Surrogate-model predictions

With estimated r2SCAN+rVV10, we obtain for Fddd RuAl2(001) on P-3m1 CaZn2As2(0001) a work of separation per unit area of 1.7 J m-2.

Calculations on a cubic LaNi2(100)/cubic SrO(100) junction with estimated r2SCAN+rVV10 (remark: this method failed a lab check: work of separation) yield a work of separation per unit area of 1.3 J m-2.

With estimated r2SCAN+rVV10, we obtain for a cubic Nb3Pt(100)/cubic C(110) junction (remark: this method failed a lab check: work of separation) a work of separation per unit area of 4.9 J m-2.

With estimated r2SCAN+rVV10, we obtain for a rhombohedral Ti2O3(01-12)/body-centered cubic W(110) junction a work of separation per unit area of 2.9 J m-2.

Calculations on a face-centered cubic Th(110)/γ-Ca2GeO4(100) junction with estimated r2SCAN+rVV10 (remark: this method failed a lab check: work of separation) yield a work of separation per unit area of 1.4 J m-2.

Calculations on Fm-3m Cu(111) on R-3m Ba2NF(10-14) with estimated r2SCAN+rVV10 (remark: this method failed a lab check: work of separation) yield a work of separation per unit area of 1.1 J m-2.

With estimated r2SCAN+rVV10, we obtain for a hexagonal Mn5Ge3(10-10)/hexagonal WC(10-10) junction a work of separation per unit area of 3.2 J m-2.

Calculations on a hexagonal MoP(10-10)/tetragonal CdGeAs2(110) junction with estimated r2SCAN+rVV10 (remark: this method failed a lab check: work of separation) yield a work of separation per unit area of 1.1 J m-2.

With estimated r2SCAN+rVV10, we obtain for a TiSi2(021) [Cmcm]/cubic TbHg(110) junction a work of separation per unit area of 2.4 J m-2.

Calculations on a cubic LaSn3(111)/cubic MgPd(111) junction with estimated r2SCAN+rVV10 yield a work of separation per unit area of 2.3 J m-2.

Calculations on K(110) on Sc2Si2O7(110) (thortveitite structure) with estimated r2SCAN+rVV10 (remark: this method failed a lab check: a work of adhesion's change between two substrates) yield an interface separation energy of 0.5 J m-2.

With estimated r2SCAN+rVV10, we obtain for a B1 ThSe(100)/rhombohedral KSmS2(0001) junction (remark: this method failed a lab check: work of separation) a work of separation per unit area of 0.2 J m-2.

With estimated r2SCAN+rVV10, we obtain for a hexagonal Zr3Al3C5(0001)/face-centered cubic Pt(111) junction a work of separation per unit area of 4.4 J m-2.

With estimated r2SCAN+rVV10, we obtain for an orthorhombic Ca2Si(001)/trigonal Ho2O2Se(01-11) junction a work of separation per unit area of 1.1 J m-2.

With estimated r2SCAN+rVV10, we obtain for I4/mcm CuAl2(110) on F-43m AlAs(110) (remark: this method failed a lab check: work of separation) a work of separation per unit area of 1.2 J m-2.

With estimated r2SCAN+rVV10, we obtain for a CrSi2-type NbGe2(10-10)/cubic CaO(100) junction (remark: this method failed a lab check: work of separation) a work of separation per unit area of 1.3 J m-2.